Estimates for ideal, clean interfaces

Formula  Functional  W$_{sep}$ [J/m2]
tetragonal CoSn$_2$(100)/cubic Sc$_3$InN(111) interface  estimated r²SCAN+rVV10  2.2